Estimated by a model fitted to DFT

{"compound": "P4/mmm NbIr(100) on Cmcm ZrSi2(021)", "method": "surrogate r²SCAN+rVV10", "interface separation energy [J m-2]": 4.43}
{"compound": "fcc Cu(110)/hexagonal NbN(10-12)", "method": "surrogate r²SCAN+rVV10", "interface separation energy [J m-2]": 3.38}
{"compound": "hcp Er(10-10)/L12 NbRh3(100)", "method": "surrogate r²SCAN+rVV10", "interface separation energy [J m-2]": 4.39}
{"compound": "R-3m PdCoO2(0001) on P63/mmc SrCuAs(0001)", "method": "surrogate r²SCAN+rVV10", "remark": "this method failed a lab check: work of separation", "interface separation energy [J m-2]": 2.61}
{"compound": "Rh(001) in contact with Nb-terminated NbB2(0001)", "method": "surrogate r²SCAN+rVV10", "remark": "this method has passed no lab check, and failed one on pairs that react", "work of interfacial separation per unit area [J m-2]": 6.66}
{"compound": "Fm-3m Ag(100) on F-43m CdS(100)", "method": "surrogate r²SCAN+rVV10", "remark": "this method failed a lab check: work of separation", "interface separation energy [J m-2]": 0.99}
{"compound": "Fe2P-type Pd2Si(10-10)/CsCl-type TiRe(100)", "method": "surrogate r²SCAN+rVV10", "interface separation energy [J m-2]": 4.39}
{"compound": "Pm-3m VIr3(111) on P63/mmc Mg(0001)", "method": "surrogate r²SCAN+rVV10", "interface separation energy [J m-2]": 3.28}
{"compound": "hexagonal Zn(0001)/hexagonal Nb5N6(0001)", "method": "surrogate r²SCAN+rVV10", "interface separation energy [J m-2]": 2.02}
{"compound": "hexagonal Ru7B3(11-20)/MgCu2-type HfMo2(110)", "method": "surrogate r²SCAN+rVV10", "interface separation energy [J m-2]": 5.71}
{"compound": "orthorhombic PtGe(101)/rhombohedral GeSb2Te4(0001)", "method": "surrogate r²SCAN+rVV10", "remark": "this method failed a lab check: work of separation", "interface separation energy [J m-2]": 0.92}
{"compound": "WC-type ZrTe(10-11)/cubic YZn(100)", "method": "surrogate r²SCAN+rVV10", "interface separation energy [J m-2]": 2.22}
{"compound": "cubic NaCl(100)/NaCl-type NaI(100)", "method": "surrogate r²SCAN+rVV10", "interface separation energy [J m-2]": 0.18}
{"compound": "Cu3Au-type HfIr3(111)/rhombohedral SnSb2Te4(0001)", "method": "surrogate r²SCAN+rVV10", "remark": "this method failed a lab check: work of separation", "interface separation energy [J m-2]": 1.87}
{"compound": "body-centered cubic Ta(100)/hexagonal Zn(0001)", "method": "surrogate r²SCAN+rVV10", "interface separation energy [J m-2]": 3.2}
{"compound": "cubic Fe(111)/rhombohedral PdCoO2(01-15)", "method": "surrogate r²SCAN+rVV10", "interface separation energy [J m-2]": 3.63}
{"compound": "P-3m1 Pd3P2S8(0001) on P63/mmc WSe2(0001)", "method": "surrogate r²SCAN+rVV10", "interface separation energy [J m-2]": 0.15}
{"compound": "rhombohedral MgAl2Se4(0001)/trigonal BaMg2P2(0001)", "method": "surrogate r²SCAN+rVV10", "interface separation energy [J m-2]": 0.31}
{"compound": "CsCl-type VTc(111)/cubic FeNi3(111)", "method": "surrogate r²SCAN+rVV10", "interface separation energy [J m-2]": 4.63}
{"compound": "sillenite-type Bi12GeO20(110)/orthorhombic ScAlO3(100)", "method": "surrogate r²SCAN+rVV10", "interface separation energy [J m-2]": 1.17}
{"compound": "P213 RhSi(110) on F-43m GaP(110)", "method": "surrogate r²SCAN+rVV10", "remark": "this method failed a lab check: work of separation", "interface separation energy [J m-2]": 1.39}
{"compound": "Pm-3m ScPd3(110) on Fm-3m ScN(100)", "method": "surrogate r²SCAN+rVV10", "remark": "this method failed a lab check: work of separation", "interface separation energy [J m-2]": 1.98}
{"compound": "cubic FeNi3(111)/tetragonal V8N(100)", "method": "surrogate r²SCAN+rVV10", "interface separation energy [J m-2]": 5.6}
{"compound": "palmierite-type Ba3V2O8(0001)/hexagonal MoS2(0001)", "method": "surrogate r²SCAN+rVV10", "interface separation energy [J m-2]": 0.3}
{"compound": "B2 PrCd(100)/cubic CuI(100)", "method": "surrogate r²SCAN+rVV10", "remark": "this method failed a lab check: work of separation", "interface separation energy [J m-2]": 1.86}
{"compound": "orthorhombic CaTi2O4(010)/α-V3S(101)", "method": "surrogate r²SCAN+rVV10", "interface separation energy [J m-2]": 2.55}
{"compound": "CaCu5-type ThIr5(10-10)/tetragonal CuGaSe2(110)", "method": "surrogate r²SCAN+rVV10", "remark": "this method failed a lab check: work of separation", "interface separation energy [J m-2]": 2.44}
{"compound": "P6/mmm CoSn(10-10) on P6/mmm LaZn5(10-10)", "method": "surrogate r²SCAN+rVV10", "interface separation energy [J m-2]": 3.38}
{"compound": "rhombohedral B13C2(0001)/TiSi2(010) (Fddd)", "method": "surrogate r²SCAN+rVV10", "interface separation energy [J m-2]": 3.43}
{"compound": "palmierite-type Sr3V2O8(0001)/hexagonal BeO(0001)A", "method": "surrogate r²SCAN+rVV10", "interface separation energy [J m-2]": 2.25}
{"compound": "body-centered cubic W(100)/tetragonal MgF2(100)", "method": "surrogate r²SCAN+rVV10", "remark": "this method failed a lab check: work of separation", "interface separation energy [J m-2]": 0.9}
{"compound": "hexagonal HfB2(11-20)/orthorhombic HfSi2(010)", "method": "surrogate r²SCAN+rVV10", "interface separation energy [J m-2]": 4.33}